crystal, space group, method, electronic permittivity
Li4Zr3Sc2CO13, "P-1, no. 2", ML-r2SCAN, 3.91
C11H14O4, P21, ML-PBE0, 2.46